1. amorphous Al17Se80Te3: ML-r2SCAN with HSE06's shift (remark: a learned potential made the glass; this method failed a lab check) predicted Tauc band gap 1.32 eV
2. CuCoSc2O5 (space group P3m1), (11-20) surface: ML-r2SCAN+rVV10 surface energy γ 1.44 J/m²
3. C2H5LiO2 (space group Pbca): ML-HSE06 ion-clamped dielectric constant 2.20
4. (110) Na₃S₈SbZn₄ surface (space group P4̄3m, No. 215): ML-r2SCAN+rVV10 ionization energy 5.32 eV
5. (101̄7) Al₁₄Ba₃O₃₃Sr₉ surface (space group R3, No. 146): ML-r2SCAN surface energy γ 1.25 J/m²
6. monolayer ZrS2 on TaN(110): ML-r2SCAN+rVV10 unrelaxed work of separation W_sep 2.23 J/m²
7. amorphous silicon-boron-nitrogen (51 at.% Si, 21 at.% B and 28 at.% N, 2.763 g/cm3): ML-r2SCAN+rVV10 (remark: a learned potential made the glass) Young's modulus 190 GPa
8. amorphous Ge₀.₇₂Zr₀.₁₃Bi₀.₁Ta₀.₀₅Ox: ML-r2SCAN+rVV10 (remark: a learned potential made the glass) energy of formation ΔE_f -2.00 eV per atom